Surrogate-model predictions

Mo<sub>2</sub>GaC(0001) (P6<sub>3</sub>/mmc)/LaPd<sub>3</sub>(111) (Pm-3m) junction; ML-r²SCAN+rVV10; work of separation: 3.68 J/m^2
Pm-3m NiAl(111) on Im-3m Ta(110); ML-r²SCAN+rVV10; work of separation: 4.31 J/m^2
Fddd RuAl2(001) on Cmc21 Cs2Se3(110); ML-r²SCAN+rVV10; work of separation: 0.93 J/m^2
TiTc(111) (Pm-3m)/AlP(111)B (F-43m) junction; ML-r²SCAN+rVV10 (remark: this method failed a lab check: work of separation); work of separation: 3.85 J/m^2
W(100) (Im-3m)/ScNi<sub>2</sub>(110) (Fd-3m) junction; ML-r²SCAN+rVV10; work of separation: 5.1 J/m^2
Au(111) (Fm-3m)/WP<sub>2</sub>(021) (Cmc2<sub>1</sub>) junction; ML-r²SCAN+rVV10; work of separation: 1.63 J/m^2
CuAu(101)/B-terminated aluminium diboride-structured TiB<sub>2</sub>(0001); ML-r²SCAN+rVV10 (remark: this method has passed no lab check, and failed one on pairs that react); work of separation: 3.31 J/m^2
Pt(111) (Fm-3m)/CuAl(001) (C2/m) junction; ML-r²SCAN+rVV10; work of separation: 4.23 J/m^2
HfIr<sub>3</sub>(100) (Pm-3m)/TbMg(100) (Pm-3m) junction; ML-r²SCAN+rVV10; work of separation: 4.93 J/m^2
R-3m CaUO4(01-12) on C2221 Y3TaO7(110); ML-r²SCAN+rVV10; work of separation: 1.82 J/m^2
Ti(0001)/FeB-structured ZrSi(111); ML-r²SCAN+rVV10 (remark: this method has passed no lab check, and failed one on pairs that react); work of separation: 3.98 J/m^2
Ba<sub>3</sub>SnO(110) (Pm-3m)/TiGa<sub>3</sub>(112) (I4/mmm) junction; ML-r²SCAN+rVV10; work of separation: 1.01 J/m^2
P-6m2 WC(10-10) on P6/mmm MgB2(10-11); ML-r²SCAN+rVV10; work of separation: 3.48 J/m^2
Pt<sub>3</sub>Si(11-1) (C2/m)/InGaO<sub>3</sub>(0001) (P6<sub>3</sub>/mmc) junction; ML-r²SCAN+rVV10 (remark: this method failed a lab check: work of separation); work of separation: 1.5 J/m^2
Pnnm PtO2(010) on P42/mnm SnO2(110); ML-r²SCAN+rVV10; work of separation: 2 J/m^2
IrSi(010) (Pnma)/CaSnO<sub>3</sub>(01-12) (R-3) junction; ML-r²SCAN+rVV10 (remark: this method failed a lab check: work of separation); work of separation: 2.69 J/m^2
P-6m2 LiPd(10-10) on P6222 NbGe2(0001); ML-r²SCAN+rVV10; work of separation: 3.08 J/m^2
NbAs<sub>2</sub>(10-1) (C2/m)/NiSi<sub>2</sub>(110) (Fm-3m) junction; ML-r²SCAN+rVV10; work of separation: 1.28 J/m^2
BaMoO<sub>3</sub>(110) (Pm-3m)/MgPd(110) (Pm-3m) junction; ML-r²SCAN+rVV10; work of separation: 1.39 J/m^2
I-42d CuAlS2(101) on Ibam SiS2(010); ML-r²SCAN+rVV10; work of separation: 0.35 J/m^2
Li(110)/rock salt-structured KCl(001); ML-r²SCAN+rVV10 (remark: this method failed a lab check: a work of adhesion's change between two substrates); work of separation: 0.27 J/m^2
Pd<sub>3</sub>S(111) (Cmcm)/Pb(111) (Fm-3m) junction; ML-r²SCAN+rVV10; work of separation: 2.42 J/m^2
CuInSe<sub>2</sub>(101) (I-42d)/NbFeSb(110) (F-43m) junction; ML-r²SCAN+rVV10; work of separation: 1.62 J/m^2
P4/mmm FePd(001) on I41/a BaMoO4(112); ML-r²SCAN+rVV10 (remark: this method failed a lab check: work of separation); work of separation: 1.32 J/m^2